| Crystal | Functional | Interface energy [J/m²] |
|---|---|---|
| InBi in contact with InAlP2(001) | ML-r2SCAN | 0.52 |
| PtCoO2 in contact with AlGaAs2(001) | ML-r2SCAN | -3.23 |
| NbCrN in contact with β-Ga2O3(-201) | ML-r2SCAN | -1.52 |
| Fe3Pt in contact with AlGaN2(000-1) | ML-r2SCAN | 2.46 |
| TaB2 on CdS(000-1) | ML-r2SCAN | 0.35 |
| Ni2Ge in contact with AlGaN2(000-1) | ML-r2SCAN | 2.14 |
| Y in contact with InAlAs2(110) | ML-r2SCAN | -3.09 |
| Fe3Ge on β-Ga2O3(-201) | ML-r2SCAN | 2.23 |